Surrogate-model predictions for materials that may not exist (not simulated directly)

Q: What does ML-HSE06+SOC give for the junction between InAs and In0.125Al0.625Ga0.25As0.625Sb0.375 on InP(001) (remark: this method failed a lab check)?
A: The valence band offset ΔE_v (positive if lower in the second layer) is 0.06 eV.

Task: estimate the ML-HSE06+SOC result for Al0.75Ga0.25As/Al0.9375Ga0.0625As on GaAs(001) (remark: this method failed a lab check).
Answer: valence band offset ΔE_v (positive if lower in the second layer) 0.11 eV

Task: estimate the ML-HSE06+SOC result for In0.125Al0.3125Ga0.5625As/Hg0.5Zn0.375Mg0.125S on Ge(110) (remark: this method failed a lab check).
Answer: valence band offset ΔE_v (positive if lower in the second layer) 1.03 eV

Task: estimate the ML-HSE06+SOC result for the junction between InAs1−xPx (x = 0.25) and InxAl1−xP (x = 0.6875) on AlAs(001) (remark: this method failed a lab check).
Answer: valence band offset ΔE_v (positive if lower in the second layer) 0.76 eV

Q: What does ML-HSE06+SOC give for In0.125Al0.75Ga0.125As/AlAs0.9375P0.0625 on Al0.125Ga0.875P(001) (remark: this method failed a lab check)?
A: The valence band offset ΔE_v (positive if lower in the second layer) is 0.27 eV.

Task: estimate the ML-HSE06+SOC result for the junction between InxAl1−xN (x = 0.25) and AlN on Al0.5625Ga0.4375N(0001) (remark: this method failed a lab check).
Answer: valence band offset ΔE_v (positive if lower in the second layer) 0.51 eV

Q: What does ML-HSE06+SOC give for the junction between AlAs1−xPx (x = 0.1875) and InxAl1−xAs (x = 0.3125) on GaAs(001) (remark: this method failed a lab check)?
A: The valence band offset ΔE_v (positive if lower in the second layer) is -0.40 eV.

Q: What does ML-HSE06+SOC give for the junction between InxAl1−xSb (x = 0.0625) and In0.375Ga0.625As0.125Sb0.875 on In0.125Al0.875Sb(001) (remark: this method failed a lab check)?
A: The valence band offset ΔE_v (positive if lower in the second layer) is -0.40 eV.